Estimated by a model fitted to DFT

formula, method, remark, work of separation [J/m²]
SiC(110) (F-43m) covered by orthorhombic Ni3B(010), estimated r2SCAN+rVV10, this method failed a lab check: work of separation, 4.51
I4/mcm Zr2Si(211) on P63mc CdSe(10-10), estimated r2SCAN+rVV10, this method failed a lab check: work of separation, 1.66
Aem2 Bi2TeO5(100) on I41/a BaMoO4(001), estimated r2SCAN+rVV10, -, 0.53
cubic antiperovskite Na3OCl(110) covered by hexagonal TaB2(10-11), estimated r2SCAN+rVV10, this method failed a lab check: work of separation, 0.54
trigonal SrMg2As2(0001) covered by β-Co(111), estimated r2SCAN+rVV10, this method failed a lab check: work of separation, 1.45
Cu(001)–monoclinic tungsten trioxide-type WO3(001) interface, estimated r2SCAN+rVV10, this method failed a lab check: a work of adhesion's change between two substrates, 0.88
orthorhombic SrBi2Ta2O9(100) covered by tetragonal Cr5B3(001), estimated r2SCAN+rVV10, this method failed a lab check: work of separation, 3.88
tetragonal BaTe3(001) covered by orthorhombic K2PtS2(011), estimated r2SCAN+rVV10, -, 0.29